At the ML-DD-RSH-CAM level, interstitial O in Sn3(AsO4)2 (space group P21/c) (remark: further charges may be stable) shows a (+1/0) thermodynamic transition level above the valence band edge of 1.48 eV.